A fitted model's guesses for materials that may not exist (not first-principles results):

[ML-r2SCAN+rVV10] Al₀.₆₁B₀.₂₈Si₀.₀₈Ba₀.₀₃O₀.₆₄N₀.₅₉ glass (remark: a learned potential made the glass): mass density = 3.0 g/cc